Q: What does ML-r2SCAN+rVV10 give for BaLa$_{2}$Se$_{4}$ in Fd$\bar{3}$m, no. 227?
A: The electron DOS mass m$_{de}$ is 1.26 m0.

Q: What does ML-DFT-r2SCAN give for CaLaGa$_{2}$Ru in P4/mmm, no. 123?
A: The fraction of incident sunlight absorbed by an opaque specimen is 51.1 %.